Task: estimate the ML-r²SCAN result for a neutral indium-site vacancy (V_In) in Sc₅Zn₂In₂Ga₅Si₂Pb₂ in Cmce, No. 64 (indium-rich environment).
Answer: E_f 0.85 eV

Task: estimate the ML-r²SCAN result for Li in Al at 850 K.
Answer: ΔG_seg at grain boundaries -0.20 eV

Q: What does ML-r²SCAN give for NiIrTe6 in R-3?
A: The shear modulus μ is 32.7 GPa.

Q: What does ML-r2SCAN on a learned potential's paths give for Bᵢ migration in Ga₄Zn₃B₂ in Cmcm, No. 63 (path: the easiest)?
A: The migration energy barrier is 0.71 eV.

Task: estimate the ML-r²SCAN result for CaK₂P₂O₆(101̄) surface in C2/m, No. 12.
Answer: ionisation energy 5.00 eV

Q: What does ML-r²SCAN give for a crystalline TaYN₂ gate electrode on amorphous HfSiO₄ (remark: a learned potential made the glass)?
A: The W_sep (unrelaxed) is 1.47 J/m^2.

Q: What does ML-HSE06 give for substitutional oxygen on the phosphorus site (O_P) in BP in P6₃mc, No. 186 (remark: further charges may be stable)?
A: The transition level ε(+/0) measured from the VBM is 0.27 eV.

Task: estimate the ML-r2SCAN+rVV10 result for Sb₇OsTe₁₆ in I4̄, No. 82.
Answer: shear modulus μ 14.4 GPa

Task: estimate the ML-r2SCAN with HSE06's shift result for amorphous Ge26Si31As3Se40 (remark: a learned potential made the glass; this method failed a lab check).
Answer: predicted Tauc gap 1.18 eV

Q: What does ML-r²SCAN give for a BiTi gate electrode on amorphous ZrO₂, with 4.5 O/nm² at the interface (remark: a learned potential made the glass; this method failed a lab check)?
A: The effective work function is 3.79 eV.

Task: estimate the ML-GGA-PBEsol result for W₂Ge₃O₁₂(110) surface in Cccm, No. 66.
Answer: ionisation energy 7.93 eV

Task: estimate the ML-r²SCAN result for BeTaB in P6̄m2, No. 187.
Answer: bulk modulus B0 256 GPa